Task: estimate the ML-DD-RSH-CAM result for a carbon substitutional on nitrogen (C_N) in Zn2SnSiN4 (space group I-4, #82) (remark: further charges may be stable).
Answer: acceptor ionization energy (0/−1) 1.8 eV

Task: estimate the ML-r2SCAN+rVV10 with HSE06 band edges result for As vacancy in Ca3Al3As5 (space group R-3c) (remark: further charges may be stable).
Answer: acceptor ionization energy (0/−1) 1.4 eV